At the ML-r²SCAN with HSE06 band edges level, Ni on W's site in Bi14W5O36 in C2 (in the growth that favours it most) (remark: further charges may be stable) shows a formation energy with Fermi level in mid gap of 1.53 eV.

At the ML-r²SCAN+rVV10 with HSE06 band edges level, monolayer ZrNCl on Ta(100) (remark: this method failed a lab check) shows an electron barrier of -0.20 eV.

According to ML-r²SCAN, Ba7Zn12Si10Ge4(001) surface in P-4m2 has a work function of 2.35 eV.

At the ML-r²SCAN with hybrid band edges level, amorphous Tb0.7Ba0.3O0.98N0.25 on GaN (remark: a learned potential made the glass; this method failed a lab check; 4f levels left out) shows an electron barrier of 0.77 eV.

According to ML-r²SCAN+rVV10, the CuZn (110)–MnP-type IrSi (010) interface (remark: this method failed a lab check) has a work of separation of 3.19 J/m².

At the ML-r²SCAN level, Rb3CeP2Se8 in P21/c shows an electronic permittivity of 4.72.

According to ML-r²SCAN with HSE06's shift, amorphous Hf64Te36 oxide (remark: a learned potential made the glass; this method failed a lab check) has an estimated Tauc gap of 4.02 eV.

At the ML-r²SCAN+rVV10 with HSE06 band edges level, the Al3Sc (111)–BN (110) (zinc blende type) interface shows an electron barrier of 2.70 eV.

At the ML-r²SCAN with HSE06 band edges level, the NiSb2/AlN (0001) interface (remark: this method failed a lab check) shows an electron barrier of 2.20 eV.

At the ML-r²SCAN level, Nb8Te14I15Br2Cl in C2/c shows a bulk modulus of 11.6 GPa.

According to ML-HSE06, LiCu2TaS4 in P31 has an estimated band gap of 2.92 eV.

At the ML-r²SCAN level, the amorphous ZrO2/crystalline Hf3MoC4 interface, with 4.5 O/nm² at the interface (remark: a learned potential made the glass; this method failed a lab check) shows an effective work function of 3.63 eV.